Estimates, from a fitted model

For each compound: ML-estimated bulk modulus [GPa]; ML-estimated formation enthalpy [eV/atom]
Al6Cd3Si8O28, 120, -3.03
Fe1.72Ga1.28O4, 180, -1.90
RuN8, 19, 0.69
NbAlMo, 200, -0.31
NbLiTeO6, 110, -2.06
Mg(BrO3)2 [P21], 21, -0.63
SrMgBi2, 35, -0.68
LuMn12, 120, -0.06
Rb3VAs2Se8, 16, -0.72
ScIr3, 250, -0.62
Ba2SrZn2Bi2O8, 68, -2.12
B2Se3, 18, -0.23
MgZn, 52, -0.12
Ta5N3, 310, -1.00
Si4N15, 35, -0.02
LaC, 71, -0.42